Estimated by a model fitted to DFT

We ran ML-estimated r2SCAN+rVV10 on the rhombohedral NiCl2 (0001)/rhombohedral La2GeI2 (0001) interface and found that its separation work is 0.2 J/m^2.
When the CaFe2O4-type SrY2O4 (001)/orthorhombic ScAlN2 (010) [wurtzite (10-10)] interface is calculated with ML-estimated r2SCAN+rVV10, the separation work is 2.1 J/m^2.
When P4/mmm BaNb4O6(001) on P63/mmc LiO(10-10) is calculated with ML-estimated r2SCAN+rVV10 (remark: this method failed a lab check: work of separation), the separation work is 1 J/m^2.
We ran ML-estimated r2SCAN+rVV10 on the Co (0001)–orthorhombic perovskite-type LaGaO3 (100) interface (remark: this method failed a lab check: a work of adhesion's change between two substrates) and found that its ideal work of separation (W_sep) is 1.6 J/m^2.
We ran ML-estimated r2SCAN+rVV10 on the B35 CoSn (20-21)/rhombohedral LiPb (10-11) interface and found that its separation work is 1.4 J/m^2.
When the Ce (111)–scheelite-type CaMoO4 (112) interface is calculated with ML-estimated r2SCAN+rVV10 (remark: this method failed a lab check: a work of adhesion's change between two substrates), the ideal work of separation (W_sep) is 2.1 J/m^2.
When the trigonal Ta2C (0001)/orthorhombic Y3Ge4 (001) interface is calculated with ML-estimated r2SCAN+rVV10, the separation work is 3.6 J/m^2.
We ran ML-estimated r2SCAN+rVV10 on the La (001)–β-NaFeO2-type MgSiN2 (100) interface (remark: this method failed its lab check) and found that its ideal work of separation (W_sep) is 2 J/m^2.
We ran ML-estimated r2SCAN+rVV10 on P-3m1 PtSe2(0001) on Pmmn Cu3Sn(100) and found that its separation work is 0.7 J/m^2.
We ran ML-estimated r2SCAN+rVV10 on the MgCu2-type YNi2 (100)/orthorhombic TlAgTe (100) interface (remark: this method failed a lab check: work of separation) and found that its separation work is 1.9 J/m^2.
When the tetragonal ZrS (001)/cubic InP (100) interface is calculated with ML-estimated r2SCAN+rVV10 (remark: this method failed a lab check: work of separation), the separation work is 0.9 J/m^2.
When Fd-3m ScNi2(110) on P42/mnm RuO2(110) is calculated with ML-estimated r2SCAN+rVV10, the separation work is 4.3 J/m^2.
We ran ML-estimated r2SCAN+rVV10 on the tetragonal Ta2Si (101)/rhombohedral PtTe (0001) interface and found that its separation work is 1.6 J/m^2.
We ran ML-estimated r2SCAN+rVV10 on the cubic TiIr3 (111)/tetragonal YSi2 (001) interface and found that its separation work is 4.1 J/m^2.
When the Pt3Sn (111)–delafossite-type PdCoO2 (01−12) interface is calculated with ML-estimated r2SCAN+rVV10 (remark: this method has passed no lab check, and failed one on pairs that react), the ideal work of separation (W_sep) is 1.8 J/m^2.
When the cubic VH2 (110)/tetragonal NbAs (001) interface is calculated with ML-estimated r2SCAN+rVV10, the separation work is 3.6 J/m^2.
When P6/mmm ScB2(11-20) on I41/amd TiO2(101) is calculated with ML-estimated r2SCAN+rVV10 (remark: this method failed a lab check: work of separation), the separation work is 2.4 J/m^2.
When the ε-Ni3N (0001)/hexagonal NbSi2 (0001) interface is calculated with ML-estimated r2SCAN+rVV10, the separation work is 4.8 J/m^2.
When the monoclinic Pd5B2 (201)/hexagonal Na3As (0001) interface is calculated with ML-estimated r2SCAN+rVV10 (remark: this method failed a lab check: work of separation), the separation work is 1.5 J/m^2.
We ran ML-estimated r2SCAN+rVV10 on P63/mmc Lu(10-10) on Fm-3m TbTe(100) and found that its separation work is 1.6 J/m^2.
When the orthorhombic NiSi (001)/orthorhombic MoO3 (100) interface is calculated with ML-estimated r2SCAN+rVV10 (remark: this method failed a lab check: work of separation), the separation work is 1.6 J/m^2.
We ran ML-estimated r2SCAN+rVV10 on the orthorhombic RuSb2 (110)/orthorhombic Si2N2O (010) interface and found that its separation work is 1.1 J/m^2.
When R-3m Ba3As2O8(01-12) on P-4m2 AlGaAs2(100) [zincblende (110)] is calculated with ML-estimated r2SCAN+rVV10, the separation work is 1.3 J/m^2.
We ran ML-estimated r2SCAN+rVV10 on the hexagonal Ti2GaC (0001)/NaCl-type InTe (100) interface and found that its separation work is 3 J/m^2.
We ran ML-estimated r2SCAN+rVV10 on the γ-Ni (100)/cubic SrTe (100) interface (remark: this method failed a lab check: work of separation) and found that its separation work is 1.5 J/m^2.
When the Y (0001)–Li-terminated γ-LiAlO2-type LiAlO2 (101) interface is calculated with ML-estimated r2SCAN+rVV10 (remark: this method failed a lab check: a work of adhesion's change between two substrates), the ideal work of separation (W_sep) is 1 J/m^2.
When the bixbyite-type Pr2O3 (110)/cubic ZnS (110) interface is calculated with ML-estimated r2SCAN+rVV10, the separation work is 1.4 J/m^2.
When the orthorhombic OsP2 (001)/tetragonal CuAlS2 (101) interface is calculated with ML-estimated r2SCAN+rVV10, the separation work is 1.5 J/m^2.
When the L12 Ni3Si (100)/cubic Cu3NbSe4 (100) interface is calculated with ML-estimated r2SCAN+rVV10 (remark: this method failed a lab check: work of separation), the separation work is 2 J/m^2.
We ran ML-estimated r2SCAN+rVV10 on the rhombohedral Ni3Se2 (10-11)/α-V3S (110) interface and found that its separation work is 2.1 J/m^2.
When the CuPd (110)–MoN-terminated δ-MoN-type MoN (11−20) interface is calculated with ML-estimated r2SCAN+rVV10 (remark: this method has passed no lab check, and failed one on pairs that react), the ideal work of separation (W_sep) is 3.2 J/m^2.
When the cubic GaP (110)/cubic TlBr (100) interface is calculated with ML-estimated r2SCAN+rVV10, the separation work is 0.4 J/m^2.